Surrogate-model predictions

crystal	space group	case	method	kinetic barrier to long-range diffusion [eV]
HfO2	P21/c	interstitial N in the +3 charge state, monoclinic	surrogate r2SCAN	1.84